Formula  Space group  Method  Conduction-band effective mass [m0]
Ba4SnRu3O12 (barium tin ruthenium oxide)  R-3m, #166  ML-r2SCAN, without spin-orbit coupling, over all directions  8.6